Learned estimates of DFT results for known or invented materials:

Pd(001) coating on Sc-terminated ScB₂(11−21)
functional: ML-r2SCAN+rVV10
remark: this method failed a lab check
work of separation: 3.81 J/m²

Os₃Ag/SiO₂ gate stack
functional: ML-r2SCAN
remark: a learned potential made the glass
unrelaxed work of separation: 0.48 J/m²

monoclinic BaAlF₅ [No. 14], Na interstitial defect (Naᵢ), at the chemical potential limit most favorable to the defect
functional: ML-r2SCAN with HSE06 band edges
remark: further charges may be stable
formation energy with Fermi level in mid gap: -0.77 eV

1L-α-In₂Se₃ (tetrahedral In down) supported on AuAl₂(111)
functional: ML-r2SCAN+rVV10 with HSE06 band edges
remark: this method failed a lab check
electron barrier: 0.15 eV

monoclinic NaLi₂V₃Hg₃O₁₂ [No. 6], T/K = 300
functional: ML-r2SCAN+U
isotopically pure lattice thermal conductivity: 0.96 W/(m K)

Sr0.5Ca0.5HfO3/KTaO3 on LaScO3(001)
functional: an ML model of a dielectric-dependent hybrid+SOC
remark: this method failed a lab check
hole barrier from the first layer into the second: -0.40 eV

BL MgTl₂Se₄
functional: ML-r2SCAN+rVV10
remark: this method failed a lab check
work of separation: 0.275 J/m²

tetragonal GaGeNbO₆ [No. 102]
functional: ML-r2SCAN+U
remark: without LO-TO splitting
highest zone-center phonon frequency: 841 cm-1

Li4Ta3NbO12 [R3], H on O's site, in the growth that favours it most
functional: ML-r2SCAN with HSE06 band edges
remark: further charges may be stable
formation energy with Fermi level in mid gap: 0.00 eV

LaZrN2 [R-3m]
functional: ML-PBEsol
predicted band gap: 0.00 eV

hexagonal HfScIn₂Te₇ [No. 174]
functional: ML-HSE06
predicted band gap: 0.00 eV

film of LaLuO₃(001) on BaSe(100)
functional: ML-r2SCAN+rVV10
remark: this method failed a lab check
work of separation: 0.72 J/m²

Ga(010) coating on MgO(110)
functional: ML-r2SCAN+rVV10
remark: this method failed a lab check
work of separation: 1.54 J/m²

orthorhombic BaSr₈LiSi₄Se₈ [No. 31]
functional: ML-r2SCAN
formation energy: -1.73 eV/atom

LaPd5 on 3C-SiC(001)
functional: ML-r2SCAN
interface energy: 0.65 J/m²

amorphous SiO₂/HfO₂ with a dipole layer of Tb oxide (10.9×10¹⁴ cations/cm²)
functional: ML-r2SCAN
remark: a learned potential made the glass; this method failed a lab check; the HfO2 is largely crystalline
threshold shift: -0.410 V